Specification: ML-estimated band gap E_g of Sn0.47Ge0.53Te, 0.24 eV
Specification: ML-estimated band gap E_g of Sb2S2.41Se0.59, 1.5 eV
Specification: ML-estimated band gap E_g of Fe(SbSe2)2, 0.34 eV
Specification: ML-estimated band gap E_g of YbTlIn2GeSe3, 0.19 eV
Specification: ML-estimated band gap E_g of Cs2Ni2(CrO4)3, 1.1 eV
Specification: ML-estimated band gap E_g of CuGaSiTe4, 1.6 eV
Specification: ML-estimated band gap E_g of SrScAgS3, 2.2 eV
Specification: ML-estimated band gap E_g of Br0.89Cl0.11SSb, 2.1 eV